Learned estimates of DFT results for materials that may not exist.

Cd2P2O7 (space group C2/c) by ML-r²SCAN → hole mass 2.59 m_e
Ga3In28BO48 (space group P-1) by ML-r²SCAN → hole mass 8.4 m_e
strontium nickel fluoride Sr2NiF6 (space group Immm) by ML-r²SCAN → hole mass 17.7 m_e
Ga3In9As4N8 (space group C2) by an ML model of a calculation of effective masses (r²SCAN on HSE06's structure, without spin-orbit coupling) → mean hole mass 0.64 mₑ